However they are worded, all statements below give machine-learned estimates of the named method's results, not calculations or measurements. Some random noise has been added.

Next is the Mo_i defect trapped by a vacant site bordered by four Sn in substitutional positions in Ge (remark: all defects neutral), where ML-estimated HSE06 puts the interstitial-to-cluster binding energy at 2.0 eV.
For the pair binding strength (energy by which the neutral pair lies below its separate neutral constituents) of the Ta interstitial directly beside Pd at a site normally held by Ge in SiGe (F-43m), ML-estimated HSE06 yields 2.12 eV.
Our ML-estimated HSE06 estimate of the association energy (energy released on pairing, with all species neutral) for a single Cu atom replacing Ge and Br on a host lattice site in adjacent positions in the germanium lattice is 2.0 eV.
Question: For H at a site normally held by Ge directly beside one Cl atom in place of a host Ge atom in Ge, what is the association energy (energy released on pairing, with all species neutral) in ML-estimated HSE06? Answer: 2.18 eV.
The defect-pair binding energy for Zn at an interstitial site paired with Si on the Ge sublattice at nearest-neighbour distance in germanium (remark: all defects neutral), according to ML-estimated HSE06, is about 0.3 eV.
